Estimated by a model fitted to DFT

With estimated r2SCAN+rVV10, we obtain for a film of Fm-3m Al(111) on I222 Ag2BaSnSe4(010) (remark: this method failed a lab check: work of separation) a work of separation W<sub>sep</sub> of 0.81 J/m².
Calculations on Pd(001)/ZnTiO<sub>3</sub>(0001) (ilmenite structure) with estimated r2SCAN+rVV10 (remark: this method failed a lab check: a work of adhesion's change between two substrates) yield a work of separation W<sub>sep</sub> of 1.26 J/m².
With estimated r2SCAN+rVV10, we obtain for ferroelectric orthorhombic HfO<sub>2</sub>(100) on a GeAsSe(001) substrate a work of separation W<sub>sep</sub> of 0.49 J/m².
With estimated r2SCAN+rVV10, we obtain for PaIr<sub>3</sub>(111) on a SrTl(111) substrate a work of separation W<sub>sep</sub> of 2.98 J/m².
With estimated r2SCAN+rVV10, we obtain for Mo<sub>2</sub>GaC(0001) on a Ti<sub>3</sub>Al(10-10) substrate a work of separation W<sub>sep</sub> of 4.92 J/m².
Calculations on HfB<sub>2</sub>(10-11) on an IrGe(011) substrate with estimated r2SCAN+rVV10 yield a work of separation W<sub>sep</sub> of 3.01 J/m².
With estimated r2SCAN+rVV10, we obtain for CuAu<sub>3</sub>(111) on a Ba<sub>3</sub>V<sub>2</sub>O<sub>8</sub>(0001) substrate (remark: this method failed a lab check: work of separation) a work of separation W<sub>sep</sub> of 0.54 J/m².
With estimated r2SCAN+rVV10, we obtain for ZrB<sub>12</sub>(100) on a ZnSnF<sub>6</sub>(01-12) substrate (remark: this method failed a lab check: work of separation) a work of separation W<sub>sep</sub> of 1.09 J/m².
Calculations on ZnSiAs<sub>2</sub>(110) on a CaF<sub>2</sub>(110) substrate with estimated r2SCAN+rVV10 yield a work of separation W<sub>sep</sub> of 0.82 J/m².
Calculations on Mo<sub>3</sub>Ga(100) on a Nb(100) substrate with estimated r2SCAN+rVV10 yield a work of separation W<sub>sep</sub> of 4.71 J/m².
Calculations on Rh(100) on a LiPd(10-11) substrate with estimated r2SCAN+rVV10 yield a work of separation W<sub>sep</sub> of 3.56 J/m².
With estimated r2SCAN+rVV10, we obtain for MoB(001) on a Ga<sub>3</sub>PO<sub>7</sub>(11-20) substrate (remark: this method failed a lab check: work of separation) a work of separation W<sub>sep</sub> of 2.23 J/m².
With estimated r2SCAN+rVV10, we obtain for VNi<sub>3</sub>(001) on a SrO(100) substrate (remark: this method failed a lab check: work of separation) a work of separation W<sub>sep</sub> of 2.2 J/m².
Calculations on Ca(111)/Y<sub>2</sub>Si<sub>2</sub>O<sub>7</sub>(111) (thortveitite structure) with estimated r2SCAN+rVV10 (remark: this method failed a lab check: a work of adhesion's change between two substrates) yield a work of separation W<sub>sep</sub> of 1.38 J/m².
With estimated r2SCAN+rVV10, we obtain for Pt<sub>2</sub>Si(112) on an AgAlO<sub>2</sub>(10-10) substrate (remark: this method failed a lab check: work of separation) a work of separation W<sub>sep</sub> of 1.12 J/m².
With estimated r2SCAN+rVV10, we obtain for P4/mmm Ba2Nb5O9(001) on Cmcm DyCl3(001) (remark: this method failed a lab check: work of separation) a work of separation W<sub>sep</sub> of 0.94 J/m².
With estimated r2SCAN+rVV10, we obtain for C2/m TaAs2(10-1) on P63mc CdS(10-10) (remark: this method failed a lab check: work of separation) a work of separation W<sub>sep</sub> of 0.6 J/m².
Calculations on K<sub>2</sub>O(111) on a MoO<sub>3</sub>(100) substrate with estimated r2SCAN+rVV10 yield a work of separation W<sub>sep</sub> of 0.83 J/m².
With estimated r2SCAN+rVV10, we obtain for Mo<sub>3</sub>Ga(100) on a NiSi(001) substrate a work of separation W<sub>sep</sub> of 4.37 J/m².
Calculations on Sn(101) on a WTe<sub>2</sub>(001) substrate with estimated r2SCAN+rVV10 yield a work of separation W<sub>sep</sub> of 0.39 J/m².
Calculations on Ce(111) on Ta2C(01−12) (anti-CdI2 structure) with estimated r2SCAN+rVV10 (remark: this method has passed no lab check, and failed one on pairs that react) yield a work of separation W<sub>sep</sub> of 3.33 J/m².
With estimated r2SCAN+rVV10, we obtain for Fm-3m Co2MnSi(110) on F-43m ZnSe(110) (remark: this method failed a lab check: work of separation) a work of separation W<sub>sep</sub> of 1.55 J/m².
Calculations on Ti(0001)/Zr-terminated ZrB<sub>2</sub>(0001) (aluminium diboride structure) with estimated r2SCAN+rVV10 (remark: this method has passed no lab check, and failed one on pairs that react) yield a work of separation W<sub>sep</sub> of 4.26 J/m².
With estimated r2SCAN+rVV10, we obtain for Cu<sub>6</sub>Sn<sub>5</sub>(001) on a Zr<sub>3</sub>Si(100) substrate a work of separation W<sub>sep</sub> of 3 J/m².